stannite-type CuZn2InSe4, Gd substitutional on Cu by ML-r2SCAN with HSE06 band edges (remark: further charges may be stable; 4f levels left out) -> transition level above valence band (+1/0) 1.37 eV
m-LaVO4, interstitial C by ML-DD-RSH-CAM (remark: further charges may be stable) -> transition level above valence band (+1/0) 4.71 eV
Ag3VSe3S (space group R3m), F on S's site by ML-r2SCAN+rVV10 with HSE06 band edges (remark: further charges may be stable) -> transition level above valence band (+1/0) 0.31 eV
Ca3LaP3 (space group P213), La antisite on the P site by ML-HSE06 (remark: further charges may be stable) -> transition level above valence band (+1/0) 1.04 eV
CsNb4Br11 (space group Pmma), S on Br's site by ML-r2SCAN+rVV10 with HSE06 band edges (remark: further charges may be stable) -> transition level above valence band (+1/0) 0.09 eV
Sr2VN3 (space group C2/c), native N interstitial by ML-HSE06 (remark: further charges may be stable) -> transition level above valence band (+1/0) 0.90 eV
Mg2GaSbN4 (space group Pmn21), Al substitutional on Mg by ML-r2SCAN with HSE06 band edges (remark: further charges may be stable) -> transition level above valence band (+1/0) 2.62 eV
In3AlO6 (space group R-3), Al antisite on the In site by ML-r2SCAN with HSE06 band edges (remark: further charges may be stable) -> transition level above valence band (+1/0) 0.73 eV